Task: estimate the ML-r2SCAN+U and HSE06 result for CoMgF5 in C2/c.
Answer: electronic part of the relative permittivity (εel) 2.32

Task: estimate the ML-r²SCAN result for PbCa2SrSe3S in P4/mmm (at 300 K).
Answer: isotopically pure κph 3.5 W/(m K)

Task: estimate the ML model of a dielectric-dependent hybrid + SOC result for the CaSnO3–LaAlxSc1−xO3 (x = 0.75) heterointerface (substrate: AgSbO3(001)) (remark: this method failed a lab check).
Answer: valence-band edge of the first layer above that of the second layer -0.79 eV

Q: What does ML-r2SCAN+rVV10 give for SnTa2O6 in C2/c?
A: The estimated band gap is 2.40 eV.